Rough figures, taken from calculations and perturbed at random

approximate HSE06 run on HfO2 in Pca21, Sc substituting for Hf beside La replacing a Hf atom (remark: the host may rearrange around La_Hf–Sc_Hf(+1); the host may rearrange around La_Hf(+1)) finished: charge-conserving binding energy for La_Hf(+1) + Sc_Hf(0) → La_Hf–Sc_Hf(+1) = 0.9 eV
approximate HSE06 run on alpha-Al2O3, C on O's site next to Ca on Al's site (remark: the host may rearrange around C_O–Ca_Al(+2)) finished: +2/+1 level below the conduction band minimum = 6.04 eV
approximate HSE06 run on wurtzite AlN in P63mc, complex of an Y_Al substitution and Zr in place of one Al atom finished: +1/0 thermodynamic level below the CBM = 0.73 eV
approximate HSE06 run on wurtzite GaN, Be substituting for Ga next to Mg at a site normally held by Ga (remark: the host may rearrange around Be_Ga–Mg_Ga(+1)) finished: binding energy (positive if they attract) (Fermi level at the valence band's top) = 0.56 eV